Estimated by a model fitted to DFT

## zincblende Si₀.₅Ge₀.₅ (F4̄3m, No. 216), nearest-neighbor F_{Ge}–Se_{Si} pair, ordered alloy phase
ML-hybrid DFT (HSE06) results
E_bind (positive = bound) for F_{Ge}• + Se_{Si}× -> (F_{Ge}-Se_{Si})•: 2.23 eV

## C (Fd-3m), Mg on C's site next to interstitial Ni
estimated hybrid DFT (HSE06) results
E_bind (positive = bound) for neutral defects: 4.33 eV

## monoclinic IGZO (InGaZnO₄) (P2/m, No. 10), nearest-neighbor Y_{Ga}–Oᵢ pair, ordered alloy phase
ML-hybrid DFT (HSE06) results
remark: shallow levels aren't counted
(+2/+1) double donor level above the valence band: 0.26 eV

## gallium arsenide (GaAs), Sn dopant on a Ga site paired with a vanadium interstitial
ML-estimated hybrid DFT (HSE06) results
E_bind (positive = bound) for Sn_{Ga}• + vanadiumᵢ× -> (Sn_{Ga}-vanadiumᵢ)•: 0.08 eV

## sapphire (alumina), nearest-neighbor Ge_{Al}–Na_{Al} pair
estimated hybrid DFT (HSE06) results
E_bind (positive = bound) for neutral defects: 5.57 eV

## 4H-silicon carbide (P6₃mc, No. 186), Cu hopping between interstitial positions, neutral
estimated DFT (r2SCAN) results
migration barrier: 1.22 eV

## tetragonal SrTiO3 (I4/mcm), C on O's site next to Zr on Sr's site
estimated hybrid DFT (HSE06) results
E_bind (positive = bound) for C_{O}′′ + Zr_{Sr}•• -> (C_{O}-Zr_{Sr})×: 0.76 eV

## zincblende zinc sulfide, nearest-neighbor Ga_{Zn}–Ti_{Zn} pair
estimated hybrid DFT (HSE06) results
remark: shallow levels aren't counted
(+1/0) donor level above the valence band: 2.98 eV

## zincblende boron nitride, nearest-neighbor Si_{B}–Crᵢ pair
ML-predicted hybrid DFT (HSE06) results
E_bind (positive = bound) for Si_{B}• + Crᵢ′ -> (Si_{B}-Crᵢ)×: 1.98 eV

## gallium phosphide (GaP), Ge hopping between interstitial positions, +2 charge state
ML-predicted DFT (r2SCAN) results
migration barrier: 1.39 eV

## monoclinic ordered Hf₀.₅Zr₀.₅O₂ (Pc, No. 7), nearest-neighbor Be_{Zr}–Ga_{Zr} pair, ordered alloy phase
ML-predicted hybrid DFT (HSE06) results
remark: shallow levels aren't counted
(-1/-3) transition level below the conduction band: 3.83 eV

## polar orthorhombic hafnium oxide (Pca2₁, No. 29), In hopping between interstitial positions, +1 charge state
estimated DFT (r2SCAN) results
migration barrier: 1.76 eV

## silicon (Si), nearest-neighbor F_{Si}–Pd_{Si} pair
surrogate hybrid DFT (HSE06) results
remark: shallow levels aren't counted
acceptor ionization energy (0/-1): 0.71 eV

## beta-Ga2O3 (C2/m), Na on Ga's site next to interstitial Li
surrogate hybrid DFT (HSE06) results
E_bind (positive = bound) for Na_{Ga}′ + Liᵢ• -> (Na_{Ga}-Liᵢ)×: 0.89 eV

## wurtzite beryllium oxide (P6₃mc, No. 186), V_{Be}-mediated Nb_{Be} diffusion, +1 charge state
ML-DFT (r2SCAN) results
migration barrier: 2.66 eV

## zircon-type hafnium silicate (I4₁/amd, No. 141), vanadium hopping between interstitial positions, +1 charge state
ML-predicted DFT (r2SCAN) results
migration barrier: 0.9 eV

## cuprite cuprous oxide (Pn3̄m, No. 224), Br hopping between interstitial positions, +1 charge state
estimated DFT (r2SCAN) results
migration barrier: 0.42 eV

## anatase (titanium dioxide), nearest-neighbor P_{Ti}–Naᵢ pair
ML-predicted hybrid DFT (HSE06) results
E_bind (positive = bound) for P_{Ti}• + Naᵢ• -> (P_{Ti}-Naᵢ)••: 0.19 eV

## CaF2 (Fm-3m), Ga migration by the interstitial mechanism, fluorite-type, charge +1
ML-estimated DFT (r2SCAN) results
migration barrier: 1.25 eV

## α-SnO (P4/nmm), K on Sn's site next to La on Sn's site
ML-estimated hybrid DFT (HSE06) results
remark: shallow levels aren't counted
(0/-2) transition level above the valence band: 0.61 eV

## monoclinic ZrO2 (P21/c), Sc on Zr's site next to a vacancy of Zr
surrogate hybrid DFT (HSE06) results
remark: shallow levels aren't counted
(-3/-5) transition level above the valence band: 2.26 eV

## cubic BAs (F-43m), Hf on B's site next to a vacancy of As
surrogate hybrid DFT (HSE06) results
E_bind (positive = bound) for Hf_{B}• + V_{As}• -> (Hf_{B}-V_{As})••: 1.04 eV

## gallium nitride (GaN), nearest-neighbor Sr_{Ga}–Cᵢ pair
ML-predicted hybrid DFT (HSE06) results
E_bind (positive = bound) for neutral defects: 2.29 eV

## c-indium oxide, nearest-neighbor Cu_{In}–Naᵢ pair
ML-hybrid DFT (HSE06) results
E_bind (positive = bound) for Cu_{In}′′ + Naᵢ• -> (Cu_{In}-Naᵢ)′: 1.33 eV